- non-crystalline Hf-Y-O-N (cation ratio Hf:Y = 55:45, N/(N+O) = 0.33): ML-r2SCAN+rVV10 (remark: a learned potential made the glass) ΔE_form -3.09 eV per atom
- amorphous Si76La24 oxynitride with 55% N: ML-r2SCAN+rVV10 (remark: a learned potential made the glass) ΔE_form -2.09 eV per atom
- amorphous C76H24 at 2.618 g/cm³: ML-r2SCAN+rVV10 (remark: a learned potential made the glass) ΔE_form 0.40 eV per atom
- amorphous Si48C18H27O7 at 2.481 g/cm³: ML-r2SCAN+rVV10 (remark: a learned potential made the glass) ΔE_form -0.16 eV per atom
- amorphous Si64W36 oxynitride with 48% N: ML-r2SCAN+rVV10 (remark: a learned potential made the glass) ΔE_form -1.75 eV per atom
- non-crystalline Al₀.₅₆Si₀.₃₂Ta₀.₁₂Ox: ML-r2SCAN+rVV10 (remark: a learned potential made the glass) ΔE_form -3.08 eV per atom
- non-crystalline Al₀.₅₈Zr₀.₃₈Hf₀.₀₄Ox: ML-r2SCAN+rVV10 (remark: a learned potential made the glass) ΔE_form -3.43 eV per atom
- non-crystalline Si₀.₆₁Ba₀.₃₉Ox: ML-r2SCAN+rVV10 (remark: a learned potential made the glass) ΔE_form -3.16 eV per atom